Wherever a method is named below, the value is a machine-learned estimate of what it would give, not a calculation or measurement. Some random noise has been added.

Using ML-HSE06, we find that the complex binding energy (sum of the two neutral formation energies minus that of the neutral pair) for substitutional F on the Se site with Fe at a site normally held by W as its nearest neighbour in bulk 2H-WSe2 is 2.2 eV.
Going by ML-HSE06, the pair stabilization energy (energy saved by combining two neutral defects into a neutral complex) for In on the Si sublattice paired with the Na_i defect at nearest-neighbour distance in β-Si3N4 should be about 4.8 eV.
Q: What is the ML-HSE06 binding energy (drop in energy from two distant neutral defects to one neutral pair) for one Nb atom in place of a host Mo atom and Si substituting for Se in adjacent positions in the monolayer MoSe2 lattice? A: 0.4 eV.
When Zr on the In sublattice adjacent to F on the P sublattice in zinc-blende InP is treated with ML-HSE06, the binding energy (separated minus paired, all defects neutral) is 0.6 eV.
The ML-HSE06 value of the pair stabilization energy (energy saved by combining two neutral defects into a neutral complex) for Br at a site normally held by N as a nearest neighbour of one Sb atom in place of a host N atom in wurtzite GaN is about 0.8 eV.
For the Ni_i defect next to an extra N atom between lattice sites in SnO2 (remark: all defects neutral), the pairwise binding energy at the ML-HSE06 level of theory is 3.16 eV.
Turning to one Zn atom in an interstitial position and Pd at a site normally held by Cd on neighbouring sites in zinc-blende CdTe, the ML-HSE06 binding energy (drop in energy from two distant neutral defects to one neutral pair) amounts to 1.89 eV.
